Estimates for ideal, clean interfaces

Formula  Functional  Remark  Interfacial work of separation [J/m2]
Fm-3m Ag(110) on Pm-3n W(110)  estimated r2SCAN+rVV10  -  3.16
TiSe(10-10) [P6_3/mmc]/MgPd(100) [Pm-3m] stack  estimated r2SCAN+rVV10  -  1.73
Pm-3m ZrIr3(111) on Pm-3m NdCd(111)  estimated r2SCAN+rVV10  -  3.72
I4/mmm Ba4Sb2O(101) on Fm-3m CdF2(110)  estimated r2SCAN+rVV10  -  1.3
SrRuO3(010) [Pnma]/CeO2(110) [Fm-3m] stack  estimated r2SCAN+rVV10  this method failed a lab check: work of separation  1.73
YB6(110) [Pm-3m]/IrGe4(10-11) [P3_121] stack  estimated r2SCAN+rVV10  -  1.73
I4/mcm Mo5Si3(110) on P41212 SiO2(100)  estimated r2SCAN+rVV10  this method failed a lab check: work of separation  2.64
MoO2(10-1) [P2_1/c]/BaNbO3(111) [Pm-3m] stack  estimated r2SCAN+rVV10  -  3.08
TaB2(10-12) [P6/mmm]/BaGeO3(001) [P2_12_12_1] stack  estimated r2SCAN+rVV10  this method failed a lab check: work of separation  1.48
CoGe(110) [C2/m]/CoAl(110) [Pm-3m] stack  estimated r2SCAN+rVV10  -  3.75
P63/mmc CaIn2P2(10-10) on P63/mmc WS2(0001)  estimated r2SCAN+rVV10  -  0.32
Y2BiO2(001) [I4/mmm]/PrPt2(111) [Fd-3m] stack  estimated r2SCAN+rVV10  -  2.48